Learned estimates of DFT results for possibly hypothetical materials

| formula | theory | mass density (ρ) [g cm⁻³] |
|---|---|---|
| non-crystalline Ta0.39Si0.25Al0.24Sc0.12O2.015 | an ML model of a learned potential | 4.71 |
| amorphous Al39Sr31As16Ti14 oxide | an ML model of a learned potential | 3.70 |